| crystal | method | remark | result |
|---|---|---|---|
| Pnma Sb2S3(101)/Fm-3m Na2Se(111) heterojunction | ML-r2SCAN+rVV10 with HSE06 band edges | - | valence band offset ΔEv (positive if lower in Na2Se) -0.76 eV |
| I4_1/a SrWO4(112)/6H SiC(10-10) heterojunction | ML-r2SCAN+rVV10 with HSE06 band edges | - | valence band offset ΔEv (positive if lower in SiC) -3.27 eV |
| Pmc21 InGaN2(100) [wurtzite (11-20)] on Fd-3m BeFe2O4(100) | ML-r2SCAN+rVV10 with HSE06 band edges | - | valence band offset ΔEv (positive if lower in BeFe2O4) 0.52 eV |
| Fm-3m Rb2Te(111)/I-42m NiSi3P4(100) heterojunction, lattice match 2 | ML-r2SCAN+rVV10 with HSE06 band edges | - | valence band offset ΔEv (positive if lower in NiSi3P4) 0.04 eV |
| P6_3/mmc YCuO2(10-10)/I4/mmm K2MgH4(001) heterojunction | ML-r2SCAN+rVV10 with HSE06 band edges | - | valence band offset ΔEv (positive if lower in K2MgH4) -0.27 eV |
| I-43m Li3NbO4(100)/R3m GeTe(11-20) heterojunction | ML-r2SCAN+rVV10 with HSE06 band edges | - | valence band offset ΔEv (positive if lower in GeTe) -3.23 eV |
| Fd-3m Si(110)/R-3m RbYS2(0001) heterojunction | ML-r2SCAN+rVV10 with HSE06 band edges | - | valence band offset ΔEv (positive if lower in RbYS2) -0.03 eV |
| I4/m Ba2CaWO6(110)/P-3m1 ZrS2(0001) heterojunction | ML-r2SCAN+rVV10 with HSE06 band edges | - | valence band offset ΔEv (positive if lower in ZrS2) -0.51 eV |
| P-3m1 MgI2(01-11)/P-3m1 BaMg2Sb2(0001) heterojunction | ML-r2SCAN+rVV10 with HSE06 band edges | - | valence band offset ΔEv (positive if lower in BaMg2Sb2) -2.24 eV |
| Cmc21 Si2N2O(010) on Cmc21 Bi2SiO5(100) | ML-r2SCAN+rVV10 with HSE06 band edges | - | valence band offset ΔEv (positive if lower in Bi2SiO5) 0.42 eV |
| F-43m CdTe(110) on P-3m1 BaMg2Bi2(0001) | ML-r2SCAN+rVV10 with HSE06 band edges | - | valence band offset ΔEv (positive if lower in BaMg2Bi2) -1.03 eV |
| I-42d AgAlS2(101) on I-42d CuAlSe2(110) | ML-r2SCAN+rVV10 with HSE06 band edges | - | valence band offset ΔEv (positive if lower in CuAlSe2) -0.81 eV |
| P6_3mc MgTe(10-10)/P6_3mc ZnO(10-10) heterojunction | ML-r2SCAN+rVV10 with HSE06 band edges | - | valence band offset ΔEv (positive if lower in ZnO) 1.47 eV |
| R-3m TlBiS2(0001)/Fm-3m TbN(100) heterojunction | ML-r2SCAN+rVV10 with HSE06 band edges | 4f levels left out | valence band offset ΔEv (positive if lower in TbN) -0.16 eV |
| P-4m2 AlGaAs2(112) [zincblende (110)] on F-43m InAs(110) | ML-r2SCAN+rVV10 with HSE06 band edges | - | valence band offset ΔEv (positive if lower in InAs) -0.15 eV |
| Fm-3m ThO2(111)/Cmcm MgTi2O5(110) heterojunction | ML-r2SCAN+rVV10 with HSE06 band edges | - | valence band offset ΔEv (positive if lower in MgTi2O5) 0.30 eV |
| R-3m Bi2Te3(0001)/R3m GeTe(11-20) heterojunction | ML-r2SCAN+rVV10 with HSE06 band edges | - | valence band offset ΔEv (positive if lower in GeTe) -0.69 eV |
| Pnma CaZrO3(010) on P-3m1 SrMg2As2(10-11), fit 2 | ML-r2SCAN+rVV10 with HSE06 band edges | - | valence band offset ΔEv (positive if lower in SrMg2As2) -3.38 eV |
| Fm-3m GeTe(100) on R-3m KYS2(10-14) | ML-r2SCAN+rVV10 with HSE06 band edges | - | valence band offset ΔEv (positive if lower in KYS2) 2.16 eV |
| Fm-3m SrF2(110) on P43212 ZnP2(001), fit 2 | ML-r2SCAN+rVV10 with HSE06 band edges | - | valence band offset ΔEv (positive if lower in ZnP2) -4.87 eV |
| Pnma MgB4(101)/Immm Rb2PtS2(001) heterojunction | ML-r2SCAN+rVV10 with HSE06 band edges | - | valence band offset ΔEv (positive if lower in Rb2PtS2) 2.18 eV |
| P-4m2 InGaSb2(100) [zincblende (110)]/I-42d CuBSe2(110) heterojunction | ML-r2SCAN+rVV10 with HSE06 band edges | - | valence band offset ΔEv (positive if lower in CuBSe2) 0.76 eV |
| Ima2 Ba2In2O5(100)/F-43m NbRuSb(110) heterojunction | ML-r2SCAN+rVV10 with HSE06 band edges | - | valence band offset ΔEv (positive if lower in NbRuSb) -1.06 eV |
| P-6c2 BaTiSi3O9(0001) on P-421m BaSe3(100) | ML-r2SCAN+rVV10 with HSE06 band edges | - | valence band offset ΔEv (positive if lower in BaSe3) -2.44 eV |
| I41/a BaWO4(001) on Pnma Ca3AsN(100) | ML-r2SCAN+rVV10 with HSE06 band edges | - | valence band offset ΔEv (positive if lower in Ca3AsN) -5.27 eV |
| Fm-3m BaO(100)/P4mm BaTiO3(100) heterojunction, lattice match 3 | ML-r2SCAN+rVV10 with HSE06 band edges | - | valence band offset ΔEv (positive if lower in BaTiO3) 0.09 eV |
| Fd-3m Y2Ti2O7(100) on Fd-3m Si(110), fit 2 | ML-r2SCAN+rVV10 with HSE06 band edges | - | valence band offset ΔEv (positive if lower in Si) -3.38 eV |
| Fm-3m SnTe(100)/Fd-3m Si(110) heterojunction, lattice match 4 | ML-r2SCAN+rVV10 with HSE06 band edges | - | valence band offset ΔEv (positive if lower in Si) 0.65 eV |
| P2_1/c HfO2(11-1)/I4/mmm Ca4Sb2O(001) heterojunction | ML-r2SCAN+rVV10 with HSE06 band edges | - | valence band offset ΔEv (positive if lower in Ca4Sb2O) -4.17 eV |
| F-43m CdSe(110)/Fm-3m PbTe(100) heterojunction | ML-r2SCAN+rVV10 with HSE06 band edges | - | valence band offset ΔEv (positive if lower in PbTe) -0.89 eV |
| P4_2/mbc PdSe(001)/Fd-3m Ge(110) heterojunction | ML-r2SCAN+rVV10 with HSE06 band edges | - | valence band offset ΔEv (positive if lower in Ge) -0.73 eV |
| P-3m1 HfS2(0001)/Fd-3m ZnGa2O4(110) heterojunction | ML-r2SCAN+rVV10 with HSE06 band edges | - | valence band offset ΔEv (positive if lower in ZnGa2O4) 1.66 eV |